formula & symmetry & theory & hole mass [m_e] \\
\hline
SbP₃O₉ & Cc, #9 & ML-r2SCAN & 6.7 \\
BaSbF₇ & P1̄, #2 & ML-r2SCAN & 9.2 \\
Ru₂LuBa₃O₉ & P6₃/mmc, #194 & ML-r2SCAN & 5.8 \\
InPtFeO₅ & Pbam, #55 & ML-r2SCAN+U & 2.80 \\